Estimates, from a fitted model

compound | ML-estimated lattice constant c [Å]
rhombohedral GdHBr (R-3m, no. 166): 16.45
tetragonal Ta4Se9Cl8 (I4mm, no. 107): 8.36
hexagonal Zn0.9Sb0.1O (P63mc, no. 186): 8.22
rhombohedral Zn0.02Ni0.98Cl2 (zinc nickel chloride) (R-3m, no. 166): 23.33
tetragonal Rb0.88Ti3.6Fe0.4O8 (rubidium titanium iron oxide) (I4/m, no. 87): 7.37
tetragonal NaSr2BiTi4O12 (I4/mcm, no. 140): 12.65
tetragonal DyCu3.1Al8.9 intermetallic (I4/mmm, no. 139): 10.33
trigonal BiSeS (P-3m1, no. 164): 11.54
trigonal ZnAlGeCl (P3m1, no. 156): 12.73
Mn3PCoO6 (R-3c): 9.74
hexagonal Cr0.81Mo0.19B2 (chromium molybdenum boride) (P6/mmm, no. 191): 3.939
tetragonal Yb2Co2Pb intermetallic (P42/mnm, no. 136): 5.12
hexagonal SiTiOs (P-62m, no. 189): 3.365
hexagonal Ca2Zn2Sb2O (P63/mmc, no. 194): 15.40
tetragonal CsInH8N4 (P4/n, no. 85): 6.84
rhombohedral KNb3Zr2O12 (potassium niobium zirconium oxide) (R-3c, no. 167): 14.11
Ce6FeSb2 (P-62m): 5.17
Mo3.7Re1.3Si3 (I4/mcm): 5.12
rhombohedral Gd3Pt intermetallic (R-3, no. 148): 6.81
Lu1.94Er0.06Ni1.67Cd (P4/mbm): 4.322
tetragonal Dy2ErO4Cl (P4/mmm, no. 123): 10.35
NiAsIr (P4/nmm): 5.72
tetragonal BaBi intermetallic (I41/acd, no. 142): 10.26
hexagonal Cu8.996Pd0.832Co0.208Sn2.964 intermetallic (P63/m, no. 176): 6.16